Calculated results with some random noise added

Task: estimate the approximate DFT-HSE06 result for a defect pair of a tin-on-indium substitution and a tin-on-indium substitution in indium monophosphide.
Answer: binding energy of the complex (energy released on pairing) for Sn_In⁺ + Sn_In⁺ ⇌ (Sn_In–Sn_In)²⁺ -0.42 eV

Task: estimate the approximate DFT-HSE06 result for a defect pair of an oxygen interstitial and a fluorine interstitial in zinc blende SiGe [F-43m, cubic] (ordered alloy) (remark: F_i can rearrange into a lower defect).
Answer: binding energy of the complex (energy released on pairing) for neutral defects 1.23 eV

Task: estimate the approximate DFT-HSE06 result for Ca on Y's site next to a vacancy of O in cubic Y2O3 [Ia-3].
Answer: binding energy of the complex (energy released on pairing) for Fermi energy at mid-gap 0.94 eV

Q: What does approximate DFT-HSE06 give for Fe on Ga's site next to a vacancy of Ga in wurtzite GaN [P63mc]?
A: The binding energy of the complex (energy released on pairing) for Fermi energy at the valence band edge is -0.09 eV.

Task: estimate the approximate DFT-HSE06 result for a defect pair of a niobium-on-titanium substitution and a fluorine-on-oxygen substitution in rutile titanium(IV) oxide [P4_2/mnm, tetragonal] (remark: sensitive to the host's soft mode).
Answer: binding energy of the complex (energy released on pairing) for Fermi level at the host's own trapped hole's level 0.05 eV

Q: What does approximate DFT-HSE06 give for Mg on Zr's site next to Sc on Zr's site in monoclinic ZrO2 [P21/c]?
A: The binding energy of the complex (energy released on pairing) for Mg_Zr²⁻ + Sc_Zr⁻ ⇌ (Mg_Zr–Sc_Zr)³⁻ is -0.49 eV.

Q: What does approximate DFT-HSE06 give for B on Si's site next to a vacancy of O in α-quartz SiO2 [P3221]?
A: The binding energy of the complex (energy released on pairing) for B_Si⁻ + V_O⁰ ⇌ (B_Si–V_O)⁻ is -0.3 eV.

Task: estimate the approximate DFT-HSE06 result for C on Si's site next to Ga on Si's site in diamond cubic Si [Fd-3m].
Answer: binding energy of the complex (energy released on pairing) for Fermi energy at mid-gap 0.2 eV

Task: estimate the approximate DFT-HSE06 result for a defect pair of a vanadium-on-silicon substitution and an arsenic-on-silicon substitution in 4H-carborundum.
Answer: binding energy of the complex (energy released on pairing) for As_Si⁺ + vanadium_Si⁻ ⇌ (As_Si–vanadium_Si)⁰ 0.75 eV

Q: What does approximate DFT-HSE06 give for Cl on Te's site next to a vacancy of Te in ZnTe [F-43m] (remark: the host may rearrange around Cl_Te–v_Te(+1); v_Te can rearrange into a lower defect)?
A: The binding energy of the complex (energy released on pairing) for Cl_Te⁺ + V_Te⁰ ⇌ (Cl_Te–V_Te)⁺ is 0.79 eV.

Task: estimate the approximate DFT-HSE06 result for F on O's site next to a vacancy of La in rhombohedral LaAlO3 [R-3c].
Answer: binding energy of the complex (energy released on pairing) for F_O⁺ + V_La³⁻ ⇌ (F_O–V_La)²⁻ 1.1 eV

Task: estimate the approximate DFT-HSE06 result for C on O's site next to Zr on Al's site in α-Al2O3 [R-3c].
Answer: binding energy of the complex (energy released on pairing) for C_O²⁻ + Zr_Al⁺ ⇌ (C_O–Zr_Al)⁻ 2.35 eV

Q: What does approximate DFT-HSE06 give for F on O's site next to F on O's site in InGaZnO4 [P2/m] (an ordered alloy)?
A: The binding energy of the complex (energy released on pairing) for F_O⁺ + F_O⁺ ⇌ (F_O–F_O)²⁺ is -0.43 eV.

Task: estimate the approximate DFT-HSE06 result for a defect pair of a hydrogen interstitial and a strontium-on-hafnium substitution in hafnium zirconate [Pc, monoclinic] (ordered alloy).
Answer: binding energy of the complex (energy released on pairing) for Sr_Hf²⁻ + H_i⁺ ⇌ (Sr_Hf–H_i)⁻ 0.35 eV

Q: What does approximate DFT-HSE06 give for a defect pair of a lutetium-on-hafnium substitution and a fluorine-on-oxygen substitution in baddeleyite-type hafnium(IV) oxide?
A: The binding energy of the complex (energy released on pairing) for F_O⁰ + Lu_Hf⁻ ⇌ (F_O–Lu_Hf)⁻ is 0.61 eV.

Q: What does approximate DFT-HSE06 give for a defect pair of a sulfur-on-arsenic substitution and antisite arsenic on the gallium sublattice in gallium monoarsenide?
A: The binding energy of the complex (energy released on pairing) for As_Ga⁰ + S_As⁺ ⇌ (As_Ga–S_As)⁺ is 0.81 eV.

Q: What does approximate DFT-HSE06 give for a defect pair of a magnesium-on-boron substitution and antisite boron on the nitrogen sublattice in h-boron nitride (remark: B_N–Mg_B(+3) may not be converged; B_N(+1) may not be converged)?
A: The binding energy of the complex (energy released on pairing) for B_N⁺ + Mg_B⁺ + h⁺ ⇌ (B_N–Mg_B)³⁺ is 7.75 eV.

Task: estimate the approximate DFT-HSE06 result for a defect pair of a boron monovacancy and a silicon-on-boron substitution in cubic boron monoarsenide [F-43m, cubic].
Answer: binding energy of the complex (energy released on pairing) for Si_B⁺ + V_B⁻ ⇌ (Si_B–V_B)⁰ 1.05 eV

Task: estimate the approximate DFT-HSE06 result for Li on Zn's site next to N on Se's site in zinc-blende ZnSe [F-43m].
Answer: binding energy of the complex (energy released on pairing) for neutral defects 0.27 eV

Task: estimate the approximate DFT-HSE06 result for Zn on Ga's site next to a vacancy of Ga in zinc-blende GaSb [F-43m].
Answer: binding energy of the complex (energy released on pairing) for Zn_Ga⁻ + V_Ga²⁻ ⇌ (Zn_Ga–V_Ga)³⁻ 0.18 eV

Task: estimate the approximate DFT-HSE06 result for N on O's site next to Si on In's site in bixbyite In2O3 [Ia-3] (remark: the host may rearrange around N_O–Si_In(+2)).
Answer: binding energy of the complex (energy released on pairing) for N_O⁺ + Si_In⁺ ⇌ (N_O–Si_In)²⁺ 0.65 eV

Q: What does approximate DFT-HSE06 give for a defect pair of a magnesium-on-gallium substitution and a carbon-on-oxygen substitution in β-gallium sesquioxide?
A: The binding energy of the complex (energy released on pairing) for C_O³⁺ + Mg_Ga⁻ ⇌ (C_O–Mg_Ga)²⁺ is 1.04 eV.

Task: estimate the approximate DFT-HSE06 result for a defect pair of an oxygen monovacancy and a strontium-on-lanthanum substitution in hexagonal lanthanum sesquioxide.
Answer: binding energy of the complex (energy released on pairing) for Sr_La⁻ + V_O⁺ ⇌ (Sr_La–V_O)⁰ 0.19 eV

Task: estimate the approximate DFT-HSE06 result for a defect pair of a phosphorus-on-silicon substitution and a boron-on-silicon substitution in hafnon (hafnium(IV) silicate).
Answer: binding energy of the complex (energy released on pairing) for Fermi energy at mid-gap 0.58 eV

Task: estimate the approximate DFT-HSE06 result for a defect pair of a hydrogen interstitial and an oxygen monovacancy in tetragonal strontium titanium trioxide (remark: sensitive to the host's soft mode; the perfect host can distort, which the reference lacks; the atom fills the vacancy).
Answer: binding energy of the complex (energy released on pairing) for neutral defects 2.01 eV

Task: estimate the approximate DFT-HSE06 result for a defect pair of a hydrogen interstitial and a calcium monovacancy in calcium difluoride [Fm-3m, cubic] (remark: v_Ca–H_i(-3) may not be converged).
Answer: binding energy of the complex (energy released on pairing) for V_Ca²⁻ + H_i⁻ ⇌ (V_Ca–H_i)³⁻ -0.7 eV

Q: What does approximate DFT-HSE06 give for Se on S's site next to Ti on Mo's site in 2H-MoS2 [P63/mmc]?
A: The binding energy of the complex (energy released on pairing) for Fermi energy at the valence band edge is 0.18 eV.

Q: What does approximate DFT-HSE06 give for a defect pair of a vacancy and a substitutional aluminum impurity in germanium?
A: The binding energy of the complex (energy released on pairing) for Al_Ge⁻ + V_Ge²⁻ ⇌ (Al_Ge–V_Ge)³⁻ is 0.7 eV.